Machine-learning estimates, not calculations

When P-6m2 MoP(10-10) on Pnnm Zr2Se(010) is calculated with ML-estimated r2SCAN+rVV10, the W<sub>sep</sub> is 3.1 J/m^2.